Surrogate-model predictions

- bulk 2H-MoS2, Mg on the Mo site next to S replacing a Mo atom: ML-HSE06 reaction energy gain for Mg_Mo(-2) + S_Mo(0) → Mg_Mo–S_Mo(-2) 0.68 eV